# Approximate values from a learned model for known or invented materials (not calculations)

InAlTa₂Sr₂O₁₀ (space group Imma), silicon substitutional on aluminum (SiAl) | ML-r2SCAN with HSE06 band edges (remark: further charges may be stable) | transition level above valence band (+1/0): 4.50 eV
uranic oxide (space group Pnma), interstitial oxygen (Oᵢ) | ML-HSE06 (remark: further charges may be stable) | transition level above valence band (+1/0): 1.23 eV
Cu2HgSiTe3Se (space group Cm), Cr on Cu's site | ML-HSE06 (remark: further charges may be stable) | transition level above valence band (+1/0): 0.40 eV
titanium(IV) fluoride (space group Fdd2), hydrogen at an interstitial site (Hᵢ) | ML-HSE06 (remark: further charges may be stable) | transition level above valence band (+1/0): 4.89 eV
V₃Ca₇N₉ (space group C222), nitrogen vacancy (Vac(N)) | ML-PBE0 (remark: further charges may be stable) | transition level above valence band (+1/0): 1.10 eV
aluminium thiophosphate (space group P4̄2c), astatine substitutional on sulfur (AtS) | ML-r2SCAN+rVV10 with HSE06 band edges (remark: further charges may be stable) | transition level above valence band (+1/0): 1.51 eV
Al₂Sr₃P₄ (space group C2/c), phosphorus vacancy (VP) | ML-DD-RSH-CAM (remark: further charges may be stable) | transition level above valence band (+1/0): 1.60 eV
TiBe₃BaN₄ (space group Cm), phosphorus substitutional on beryllium (PBe) | ML-DD-RSH-CAM (remark: further charges may be stable) | transition level above valence band (+1/0): 2.95 eV
ordered ZnTe₀.₁₂₅Se₀.₈₇₅ (space group F4̄3m), yttrium substitutional on zinc (YZn) | ML-r2SCAN with HSE06 band edges (remark: further charges may be stable) | transition level above valence band (+1/0): 2.10 eV
BaNd2S4 (space group Pnma), Al on Nd's site | ML-r2SCAN+rVV10 with HSE06 band edges (remark: further charges may be stable; 4f levels left out) | transition level above valence band (+1/0): 0.36 eV
AgIn2PSe2 (space group I-4m2), F on Se's site | ML-HSE06 (remark: further charges may be stable) | transition level above valence band (+1/0): 0.85 eV
CaIr2P2 (space group P3221), interstitial H | ML-HSE06 (remark: further charges may be stable) | transition level above valence band (+1/0): 0.66 eV
Ca₃InB₃O₉ (space group R3̄), molybdenum substitutional on indium (MoIn) | ML-HSE06 (remark: further charges may be stable) | transition level above valence band (+1/0): 3.14 eV
CaAs (space group P6̄2m), palladium substitutional on arsenic (PdAs) | ML-HSE06 (remark: further charges may be stable) | transition level above valence band (+1/0): 0.12 eV
MgO (space group Fm-3m), Cr on Mg's site | ML-PBE0 (remark: further charges may be stable) | transition level above valence band (+1/0): 4.40 eV
BaAl₂P₄O₁₄ (space group P1̄), gadolinium substitutional on aluminum (GdAl) | ML-HSE06 (remark: further charges may be stable; 4f levels left out) | transition level above valence band (+1/0): 0.94 eV